# Values estimated by a neural network for possibly hypothetical materials (not simulated directly)

According to ML-r2SCAN+rVV10, a (12-32) slab of DyAgTe2 (space group R3m) has a surface energy of 0.49 J/m².
At the ML-r2SCAN with HSE06 band edges level, a substitutional lithium impurity at the strontium site in SrBe2N2 (space group I4/mcm) (optimal growth conditions for forming the defect) (remark: further charges may be stable) shows a formation energy with Fermi level in mid gap of 1.97 eV.
According to ML-DFT (r2SCAN), Tb2C6GaAl9 (space group P6/mmm) has a phonon-limited resistivity at 300 K of 27.2 μΩ cm.
According to ML-DFT (r2SCAN), KAu(OH)4 (space group Amm2) has a bulk modulus of 32.1 GPa.
At the ML-DFT (r2SCAN) level, Nb14FeCo2OsPd (space group R-3) shows a plasma frequency of 2.68 eV.
At the ML-DFT (r2SCAN) level, a (11-2) slab of BaIn11Ga (space group C2/m) shows a surface energy of 0.38 J/m².
At the ML-DFT (r2SCAN) level, LiSi2O3N (space group P2_1/c) shows a hole mass of 6.1 m_e.
According to ML-DFT (r2SCAN), Cs4CdSb2 (space group Cm) has a formation energy of -0.55 eV per atom.
According to ML-DFT (r2SCAN), RaNi2O(GaO3)2 (space group C2/c) has a mean lattice thermal conductivity with one isotope of each element at 300 K by the Boltzmann equation in r2SCAN of 3.23 W/(m K).
According to ML-DFT (r2SCAN), Zr3Ni4Ge4 (space group Immm) has a phonon-limited resistivity at 300 K of 44.9 μΩ cm.
At the ML-DFT (r2SCAN) level, dilute-limit In incorporation in iridium (space group Fm-3m) shows a heat of solution from its element of 0.51 eV.
According to ML-r2SCAN with HSE06's shift, amorphous Sn10Ge7Sb6Se77 (at.%) (remark: a learned potential made the glass; this method failed a lab check) has a predicted Tauc gap of 1.33 eV.
At the ML-hybrid DFT (HSE06) level, a germanium-on-cadmium antisite defect in Li2CdGeS4 (space group I-42m) (remark: further charges may be stable) shows a transition level above valence band (+1/0) of 1.45 eV.
At the ML model of a dielectric-dependent hybrid with spin–orbit coupling level, the β-(Al0.375Ga0.625)2O3–β-AlIn0.5Ga0.5O3 heterointerface (substrate: β-Al0.75Ga1.25O3(001)) (remark: this method failed a lab check) shows a hole barrier from the first layer into the second of -0.21 eV.
According to ML-DFT (r2SCAN), a (001) slab of SmZnGa (space group Pnma) has a surface energy of 1.36 J/m².
According to ML-r2SCAN+rVV10, ThS2(100) grown on Ba2ZrS4(001), coincidence cell 2 (remark: this method failed a lab check) has a work of separation of 0.54 J/m².
At the ML-DFT (r2SCAN) level, LaAl4Zn2Pt5Rh4 (space group P4/mmm) shows a bulk modulus of 183 GPa.
At the ML-DFT (r2SCAN) level, K3Na3S2O8 (space group P-3m1) shows a formation energy of -1.91 eV per atom.
At the ML-RPBE level, a (101) slab of AgGa (space group P4/mmm) shows an adsorption energy of O by RPBE of 0.54 eV.
At the ML-r2SCAN with HSE06's shift level, amorphous Ge41As20Se39 (at.%) (remark: a learned potential made the glass; this method failed a lab check) shows a predicted Tauc gap of 0.82 eV.
At the ML-r2SCAN+rVV10 level, Cs4K2Ba3Pu3Se12 (space group P2/m) shows a hole mass of 2.21 m_e.
At the ML-r2SCAN and r2SCAN+rVV10 level, Hg5TeS4 (space group P21) shows an electronic permittivity of 10.4.
At the ML-r2SCAN+rVV10 level, Sr5Ca3Se8 (space group R-3m) (at 300 kelvin) shows an isotopically pure lattice thermal conductivity of 8.3 W/(m K).
At the ML-r2SCAN+rVV10 with HSE06 band edges level, NaBr(100) on a CuGaS2(110) substrate shows a valence offset (film less substrate) of -1.99 eV.